ML-r2SCAN gives Zr7Al10Ga4Ag intermetallic (space group Ibam, #72) an absorption of a small sphere in water (700 to 1350 nm) of 4.56 μm²/μm³.

ML-r2SCAN predicts that YMgAu6 intermetallic (space group C2/m, #12) has an absorption of a small sphere in water (700 to 1350 nm) of 3.35 μm²/μm³.

ML-r2SCAN gives potassium calcium titanium germanide (K2CaTi3Ge4) (space group P-4m2, #115) an absorption of a small sphere in water (700 to 1350 nm) of 5.19 μm²/μm³.

ML-r2SCAN gives tin nickel nitride (Sn2NiN) (space group Cmcm, #63) an absorption of a small sphere in water (700 to 1350 nm) of 5.23 μm²/μm³.

ML-r2SCAN predicts that La2Pt2Sn intermetallic (space group Cmmm, #65) has an absorption of a small sphere in water (700 to 1350 nm) of 6.83 μm²/μm³.

ML-r2SCAN gives Ta2CrHg intermetallic (space group P4/mmm, #123) an absorption of a small sphere in water (700 to 1350 nm) of 3.57 μm²/μm³.

ML-r2SCAN predicts that LaNiMoSnGe (space group R3m) has an absorption of a small sphere in water (700 to 1350 nm) of 4.33 μm²/μm³.

ML-r2SCAN predicts that rhodium tin arsenide (Rh4SnAs3) (space group Pm, #6) has an absorption of a small sphere in water (700 to 1350 nm) of 4.08 μm²/μm³.

ML-r2SCAN gives La4PdCu intermetallic (space group P4/mmm, #123) an absorption of a small sphere in water (700 to 1350 nm) of 4.91 μm²/μm³.

ML-r2SCAN predicts that Sc3PtIn intermetallic (space group P63/mmc, #194) has an absorption of a small sphere in water (700 to 1350 nm) of 5.45 μm²/μm³.

ML-r2SCAN predicts that BaRh2Al3 intermetallic (space group Cmcm, #63) has an absorption of a small sphere in water (700 to 1350 nm) of 6.03 μm²/μm³.

ML-r2SCAN gives Gd3Mg2Nb8GeW6 (space group R-3m) an absorption of a small sphere in water (700 to 1350 nm) of 4.18 μm²/μm³.

ML-r2SCAN predicts that Zn6SnPt17Au3 intermetallic (space group P-31m, #162) has an absorption of a small sphere in water (700 to 1350 nm) of 3.76 μm²/μm³.

ML-r2SCAN predicts that calcium platinum zinc germanide (Ca3Pt2Zn2Ge4) (space group P-3m1, #164) has an absorption of a small sphere in water (700 to 1350 nm) of 6.81 μm²/μm³.

ML-r2SCAN gives K5Pt3Cu2Rh15 intermetallic (space group I4mm, #107) an absorption of a small sphere in water (700 to 1350 nm) of 3.32 μm²/μm³.

ML-r2SCAN predicts that yttrium zirconium iridium germanide (Y2ZrIr3Ge4) (space group P-4m2, #115) has an absorption of a small sphere in water (700 to 1350 nm) of 6.73 μm²/μm³.

ML-r2SCAN gives ruthenium indium gallium germanide (RuIn2GaGe) (space group P4/nmm, #129) an absorption of a small sphere in water (700 to 1350 nm) of 4.15 μm²/μm³.

ML-r2SCAN predicts that BaRhIr2Co4 intermetallic (space group R-3m, #166) has an absorption of a small sphere in water (700 to 1350 nm) of 3.58 μm²/μm³.

ML-r2SCAN gives Ti2NbRh (space group P4/mmm) an absorption of a small sphere in water (700 to 1350 nm) of 3.68 μm²/μm³.

ML-r2SCAN+rVV10 gives Sr2PdSn intermetallic (space group R3m, #160) an absorption of a small sphere in water (700 to 1350 nm) of 8.13 μm²/μm³.

ML-r2SCAN predicts that zirconium vanadium selenide (Zr5V3Se) (space group P63/mcm, #193) has an absorption of a small sphere in water (700 to 1350 nm) of 4.03 μm²/μm³.

ML-r2SCAN gives Zr5Al2VB13 (space group P4/nmm) an absorption of a small sphere in water (700 to 1350 nm) of 4.82 μm²/μm³.

ML-r2SCAN+rVV10 gives Ca7BiAs2N2 (space group I4/mmm, #139) an absorption of a small sphere in water (700 to 1350 nm) of 12.4 μm²/μm³.

ML-r2SCAN predicts that Ti2Zn2Pd intermetallic (space group P4/mbm, #127) has an absorption of a small sphere in water (700 to 1350 nm) of 4.46 μm²/μm³.

ML-r2SCAN+rVV10 gives thorium rhenium carbide (Th3ReC5) (space group Im-3m, #229) an absorption of a small sphere in water (700 to 1350 nm) of 6.28 μm²/μm³.

ML-r2SCAN gives Mg3Zn4Ni4 intermetallic (space group C2/m, #12) an absorption of a small sphere in water (700 to 1350 nm) of 4.86 μm²/μm³.

ML-r2SCAN predicts that lanthanum iridium boride (LaIr3B4) (space group P63/m, #176) has an absorption of a small sphere in water (700 to 1350 nm) of 3.41 μm²/μm³.

ML-r2SCAN gives LaVOSe2 (space group C2/m, #12) an absorption of a small sphere in water (700 to 1350 nm) of 2.02 μm²/μm³.

ML-r2SCAN predicts that Sb2Ta9S6 (space group P-62m) has an absorption of a small sphere in water (700 to 1350 nm) of 4.31 μm²/μm³.

ML-r2SCAN predicts that BaGa5 (space group C2/m) has an absorption of a small sphere in water (700 to 1350 nm) of 3.62 μm²/μm³.

ML-r2SCAN gives BaSr3Ca15Hf5Al16 (space group P31m) an absorption of a small sphere in water (700 to 1350 nm) of 5.92 μm²/μm³.

ML-r2SCAN gives TiIn3 intermetallic (space group P63/mmc, #194) an absorption of a small sphere in water (700 to 1350 nm) of 4.33 μm²/μm³.